ML-r2SCAN meta-GGA gives TbAu3Ga2 [#191] (remark: 4f levels left out) an estimated band gap of 0.00 eV.
ML-r2SCAN meta-GGA predicts that La2RuZn [#123] has an estimated band gap of 0.00 eV.
ML-r2SCAN+rVV10 gives La2Dy2Te5 [#63] (remark: 4f levels left out) an estimated band gap of 0.00 eV.
ML-r2SCAN+rVV10 gives NaAlIn2NiSe6 [#15] an estimated band gap of 0.93 eV.
ML-r2SCAN+rVV10 predicts that MgGe2N2 [#164] has an estimated band gap of 0.18 eV.
ML-r2SCAN+rVV10 gives K4TeBr2 [#122] an estimated band gap of 2.70 eV.
ML-r2SCAN+rVV10 gives Sb2TaSe3 [#11] an estimated band gap of 0.00 eV.
ML-r2SCAN meta-GGA predicts that Ta3Ge4 [#71] has an estimated band gap of 0.00 eV.